Estimates for ideal, clean interfaces

Calculations on the Bi2MgO6(100) [P4_2/mnm]/Ag2O(100) [Pn-3m] interface with estimated r2SCAN+rVV10 yield an ideal work of separation (W_sep) of 1.7 J m-2.

Calculations on Sr(111) on TiSi2(001) (C54 type) with estimated r2SCAN+rVV10 (remark: this method has passed no lab check, and failed one on pairs that react) yield a separation work of 1.6 J m-2.

With estimated r2SCAN+rVV10, we obtain for the ScSi(111) [Cmcm]/BaPdS2(010) [Cmcm] interface (remark: this method failed a lab check: work of separation) an ideal work of separation (W_sep) of 1 J m-2.

Calculations on the TiO(20-1) [C2/m]/SrZrO3(100) [Pm-3m] interface with estimated r2SCAN+rVV10 (remark: this method failed a lab check: work of separation) yield an ideal work of separation (W_sep) of 2.3 J m-2.

With estimated r2SCAN+rVV10, we obtain for Zr(0001) on ZrO2(210) (polar orthorhombic hafnia type) (remark: this method failed a lab check: a work of adhesion's change between two substrates) a separation work of 2.2 J m-2.

Calculations on the CaF2(111) [Fm-3m]/Th3N4(0001) [R-3m] interface with estimated r2SCAN+rVV10 yield an ideal work of separation (W_sep) of 1.4 J m-2.

Calculations on the PaAs(100) [Fm-3m]/AlO2H(100) [Pnma] interface with estimated r2SCAN+rVV10 (remark: this method failed a lab check: work of separation) yield an ideal work of separation (W_sep) of 0.6 J m-2.

Calculations on the Y2BiO2(001) [I4/mmm]/Ag3Sn(001) [Pmmn] interface with estimated r2SCAN+rVV10 yield an ideal work of separation (W_sep) of 2.3 J m-2.

Calculations on the MgSiAs2(101) [I-42d]/MgSb2O6(101) [P4_2/mnm] interface with estimated r2SCAN+rVV10 yield an ideal work of separation (W_sep) of 1.4 J m-2.

With estimated r2SCAN+rVV10, we obtain for the NbPd3(001) [I4/mmm]/YI3(0001) [R-3] interface (remark: this method failed a lab check: work of separation) an ideal work of separation (W_sep) of 0.7 J m-2.

With estimated r2SCAN+rVV10, we obtain for P63/mmc Ti3SiC2(0001) on Immm Ti3B4(001) an ideal work of separation (W_sep) of 4.1 J m-2.

Calculations on the ZrAl3(001) [I4/mmm]/AlInAs2(001) [P-4m2] [zincblende (100)] interface with estimated r2SCAN+rVV10 (remark: this method failed a lab check: work of separation) yield an ideal work of separation (W_sep) of 1.7 J m-2.